All results below come from a machine-learned surrogate that estimates what the named method would give; none is a calculation or measurement. Some random noise has been added.

The dopant segregation energy (positive if the dopant prefers the semiconductor interior to every interface site) that ML-predicted r²SCAN assigns to the C interstitial sitting between the HfGe film and the Si(110) surface (remark: an idealized interface) is -2.5 eV.
In the case of Sb on the Si sublattice sitting between the a-Ta0.8Zr0.2O2.4 film and the SiGe3(001) surface (remark: an idealized interface; a learned potential made the glass), the interface segregation energy (lowest-energy interface site minus semiconductor bulk site) from ML-predicted r²SCAN is -0.6 eV.
The ML-predicted r²SCAN functional places the solute segregation energy (energy with the dopant at its preferred interface site less that with it in the semiconductor) for the Bi-on-Ge substitution at the interface that Ge(110) forms with RhSi (remark: an idealized interface) at -1.2 eV.
As for an interface between Nb (bcc) and Ge(100) containing an interstitial Co atom (remark: an idealized interface), the best-site segregation energy (interface minus semiconductor interior) with ML-predicted r²SCAN comes out at -2.0 eV.
For the solute segregation energy (energy with the dopant at its preferred interface site less that with it in the semiconductor) of the ScGa3 (relaxed from COD 1523115)/Si(110) interface with interstitial Cl (remark: an idealized interface), ML-predicted r²SCAN yields -2.3 eV.
As for substitutional Sb on the Ge site at the interface between Er3Si5 (AlB2 type with ordered vacancies) and Ge(100) (remark: an idealized interface), the bulk-to-interface transfer energy (dopant energy at the best interface site minus that in the semiconductor) with ML-predicted r²SCAN comes out at -1.3 eV.
With exchange and correlation described by ML-predicted r²SCAN, the interface segregation energy (referenced to the dopant inside the semiconductor, negative if the best interface site attracts it) for an interface between a-PrYO3 and Ge(100) containing one S atom in place of a host Ge atom (remark: an idealized interface; a learned potential made the glass) is -3.9 eV.
Estimated best-site segregation energy (interface minus semiconductor interior) for an interface between Nb3Au2 (relaxed from COD 1510447) and Ge(100) containing Nb at an interstitial site (remark: an idealized interface) (ML-predicted r²SCAN): -2.6 eV.
The short answer is that the ML-predicted r²SCAN interface segregation energy for the S interstitial located at the SiGe(110)/YGa6 (relaxed from COD 1523759) boundary (remark: an idealized interface) is -3.9 eV.
